Approximate values: calculated results with some random noise added.

With exchange and correlation described by approximate HSE06 hybrid DFT, the metastable transition level above valence band (+4/+3) for the Sn<sub>In</sub>–C<sub>O</sub> pair in bixbyite indium oxide (Ia-3, cubic) is about 2.28 eV.
The short answer is that the approximate HSE06+SOC hole barrier from the first layer into the second for InAs0.125Sb0.875/InP0.1875Sb0.8125 on InSb(001) (remark: a layer has next to no gap) is about -0.2 eV.
Based on approximate r2SCAN meta-GGA, the segregation energy (from the interior of GaAs) for B in place of Al or Ga at the interface of Al0.5Ga0.5As on GaAs(001) (1.56×10¹⁴ per cm²) is estimated at 0.09 eV.
The approximate r2SCAN meta-GGA lowest energy found relative to the nearest pair (charge -2, 3.62 Å apart) for the N<sub>O</sub>–Ga<sub>Si</sub> pair in low quartz (silica) is about -0.9 eV.
The binding energy (positive if they attract) (between neutral defects) that approximate HSE06 hybrid DFT assigns to the Si<sub>Ga</sub>–C<sub>N</sub> pair in wurtzite gallium nitride is about 3.2 eV.
